non-crystalline Ni67Zr2N31 | ML-DFT-r2SCAN (remark: a learned potential made the glass; the modulus is about 15% above a fully relaxed glass's) | modulus of elasticity in tension 117 GPa
Ag3BO3 (space group R-3c), N on O's site | ML-DFT-HSE06 (remark: further charges may be stable) | (−/0) CTL above the VBM 1.45 eV
ZnAu2Cl8 (space group P21/c) | ML-DFT-r2SCAN | estimated VBM–CBM gap 1.77 eV
BaTlI3 (space group No. 62), (011)-oriented surface | ML-DFT-r2SCAN | E_vac − E_VBM 6.14 eV
Al4BeTe7 (space group No. 4), (100)-oriented surface | ML-DFT-r2SCAN | surface energy σ 0.27 J/m2
Ta3Au on Si(110), with segregated Pt | ML-r²SCAN with HSE06 band edges (remark: this method failed a lab check) | n-SBH 0.58 eV
GaIn8Pd3 (space group No. 221) | ML-DFT-r2SCAN | ω_p 6.27 eV
CaNi2RuO6 (space group R3) | ML-r²SCAN+U | electron effective mass 4.5 m0
ZrAsS (space group No. 129) | ML-r²SCAN+rVV10 | shear modulus 60 GPa
PtMo on amorphous SiO2 | ML-DFT-r2SCAN (remark: a learned potential made the glass) | work per unit area to separate the interface without relaxation 0.96 J/m2
Pt3Ga on BAs(001) | ML-DFT-r2SCAN | interfacial energy σ 0.44 J/m2
Rh2Mg5 (space group No. 166) | ML-DFT-r2SCAN | ω_p 4.89 eV
interface between Ti3Zr and a-Al2O3, interfacial oxygen 4.5 nm⁻² | ML-DFT-r2SCAN (remark: a learned potential made the glass; this method failed a lab check) | gate electrode EWF 3.67 eV
ZnMgTe2 (space group P-4m2), interstitial H | an ML model of the study of a defect (r²SCAN, against HSE06's band edges) (remark: further charges may be stable) | ΔH_f of the defect at E_F = E_VBM + E_g/2 in its most favorable growth limit 1.94 eV
interface between Pt3Be and a-ZrO2 | ML-DFT-r2SCAN (remark: a learned potential made the glass) | work per unit area to separate the interface without relaxation 2.00 J/m2
cubic SrS(100) on top of CaFe2O4-type SrY2O4(001) | ML-r²SCAN+rVV10 with HSE06 band edges | VBM of SrS relative to SrY2O4 1.08 eV